This document contains no calculations or measurements, only machine-learned estimates of what each named method would give. Some random noise has been added.

When a substitutional Ag atom neighboring Cl at an interstitial site in diamond cubic elemental silicon is treated with ML-hybrid DFT (HSE06), the pair binding energy (neutral defects, isolated defects minus complex) is 1.42 eV.
Question: For the vacancy-centred SiNV cluster in diamond-cubic Ge (remark: all defects neutral), what is the overall binding energy in ML-hybrid DFT (HSE06)? Answer: 1.6 eV.
If you need the pair binding energy (neutral defects, energy released on pairing) for In on Ge's site next to Sn on Ge's site in zinc-blende SiGe (F-43m, an ordered alloy), ML-hybrid DFT (HSE06) gives 0.9 eV.
Q: What is the ML-hybrid DFT (HSE06) binding energy of the complex (neutral pair from neutral constituents, isolated defects minus complex) for Au on Ge's site next to interstitial Mn in diamond-cubic Ge (Fd-3m)? A: about 1.6 eV.
If ML-hybrid DFT (HSE06) is used for a vacancy whose nearest neighbours include three Te and one Se in diamond-cubic Ge (Fd-3m), the resulting total association energy (energy released when the vacancy and all dopants come together, all species neutral) is 8.6 eV.
